As5 S4 Sc4 Tb6 (C2/m) / ML-r2SCAN+rVV10 / formation energy per atom -1.93 eV/atom
melt-quenched amorphous germanium zinc oxynitride (Ge0.93Zn0.07O1.428N0.335) / ML-DFT-r2SCAN (remark: a learned potential made the glass) / dielectric constant κ (static) 7.9
amorphous Si71Al20Sc9 oxynitride with 30% N / ML-DFT-r2SCAN (remark: a learned potential made the glass) / per-atom formation energy -2.38 eV/atom
amorphous Al0.6Ta0.4O1.9 on Ge7Sn / ML-r2SCAN with hybrid band edges (remark: a learned potential made the glass; this method failed a lab check) / conduction-edge offset (barrier for electrons) 2.66 eV
a-Mo0.81Ta0.11Ni0.08 / ML-DFT-r2SCAN (remark: a learned potential made the glass) / mass density ρm 10.71 g/cm3
CaYBiSe4 (Pnma) / ML-DFT-r2SCAN (remark: without LO-TO splitting) / top zone-centre optical mode 230 cm-1
Ca2Rh3PtSb4 (P-4m2), (112) surface / ML-DFT-r2SCAN / workfunction 4.15 eV
single-layer SnS2 supported on Mo(100) / ML-r2SCAN+rVV10 with HSE06 band edges (remark: this method failed a lab check) / n-type Schottky barrier height 0.69 eV
ordered Mg0.2Cd0.8S (I-4), cerium incorporated on the cadmium sublattice (Ce_Cd), optimal growth conditions for forming the defect / ML-r2SCAN+rVV10 with HSE06 band edges (remark: further charges may be stable) / defect formation energy with EF halfway between the VBM and CBM 0.78 eV
BiAlO3/BiGaO3 heterojunction, pseudomorphic on PrScO3(001) / an ML model of a dielectric-dependent hybrid + SOC (remark: this method failed a lab check) / band offset CBM(second layer) − CBM(first layer) 0.65 eV
Ga5 Ta6 (P6_3/mmc), neutral tantalum vacancy (V_Ta), Ta-rich / ML-DFT-r2SCAN / defect formation energy 1.60 eV
Hf2 N2 O1 (P1), hydrogen interstitial defect (H_i), optimal growth conditions for forming the defect / ML-r2SCAN with HSE06 band edges (remark: further charges may be stable) / defect formation energy with EF halfway between the VBM and CBM 0.74 eV